Q: What does ML-PBEsol give for BeTiSi [P6_3/mmc, no. 194]?
A: The bulk resistivity at room temperature is 13.0 μΩ·cm.